Estimated by a model fitted to DFT

4H-SiC, O on C's site next to Sc on Si's site / surrogate HSE06 (remark: shallow levels aren't counted) / transition level above valence band (+1/0): 2.52 eV
α-quartz SiO2 (space group P3221), Zn on the Si sublattice as a nearest neighbour of one K atom in an interstitial position / estimated HSE06 / complex binding energy for total charge +1: 1.08 eV